All values below are estimates from a machine-learned model of what the named method would give, not calculations or measurements. Some random noise has been added.

We report the ML-r²SCAN+rVV10 work of separation (relaxed separated slabs minus the joined interface, per unit area, with the impurity on its preferred side) for the Re(0001)/VB(111) (CrB structure) junction incorporating Cl impurities at 2.9e14 cm⁻² (remark: this method has passed no lab check, and failed one on pairs that react) as 2.39 J/m^2.
The table lists the ML-r²SCAN+rVV10 relaxed film-substrate work of separation for a layer of Ti(0001) on a substrate of ScN(001) (rock salt structure) with an amount of B equivalent to 1/2 ML sandwiched between them (remark: this method failed its lab check) as 2.5 J/m^2.
For the relaxed separation work of the Rh(001)/HfO2(-111) (baddeleyite structure) interface after the addition of 13.7 atoms of C per square nanometre (remark: not checked against measurements), ML-r2SCAN yields 0.20 J/m^2.
ML-HSE06 | the complex formed by a vacant Ga site and a Re atom occupying an In lattice site in Ga1 In1 O4 Zn1 (P2/m, an ordered alloy) | complex binding energy (isolated defects minus complex) for neutral pair from neutral constituents | 2.8 eV
Here the binding energy (positive if they attract) (between neutral defects) for the sodium-palladium pair (Naᵢ–Pdᵢ) in beta-trisilicon tetranitride is given by ML-HSE06 as 1.8 eV.
Using ML-HSE06, we find that the Eb (neutral pair from neutral constituents, energy cost of separating the pair) for a nearest-neighbor Pt_In–Te_O pair in InGaZnO4 (IGZO) (P2/m, chemically ordered alloy) is 1.2 eV.
The ML-r2SCAN best-site segregation energy for substitutional Sn at the interface between Sb and Ge(100) (remark: an idealized interface) is about -0.6 eV.
Turning to a vacancy decorated with one Ga and two S on adjacent substitutional sites in diamond-cubic Ge (Fd-3m) (remark: all defects neutral), the ML-HSE06 cumulative binding energy amounts to 5.5 eV.
In this work, the interfacial work of separation for Cd(0001) on Ti2N(110) (anti-rutile structure) with 11.9 Cl atoms per square nanometre between them (remark: this method has passed no lab check, and failed one on pairs that react) at the ML-r²SCAN+rVV10 level is 0.70 J/m^2.
For the binding energy (energy released on pairing) for neutral defects of a complex of scandium in an interstitial position and a rhenium-for-calcium substitution in fluorite CaF2, ML-HSE06 yields 1.78 eV.
Property: association energy for neutral pair from neutral constituents (positive means attraction); system: Se on Si's site next to interstitial Ag in zinc-blende SiGe (F-43m, an ordered alloy); ML-HSE06 value: 0.7 eV.
The work of separation after relaxation obtained with ML-r2SCAN for an interface holding Mn impurities at 4.8e14 cm⁻² between Pt(111) and Li2O(111) (antifluorite structure) (remark: not checked against measurements) is about 2.07 J/m^2.
